Predictions of a model fitted to DFT for possibly hypothetical materials (not simulated directly)

formula; space group; case; functional; remark; result
orthorhombic Mg3(BO3)2; Pnnm; Cl on the O site; ML-hybrid DFT (HSE06); further charges may be stable; trap level E_t − E_v (+1/0) 5.26 eV
Mg-Y-Si-La-O glass (cation ratio Mg:Y:Si:La = 32:31:22:15); -; -; ML-DFT (r2SCAN); a learned potential made the glass; predicted E_gap (incl. tail states) 4.21 eV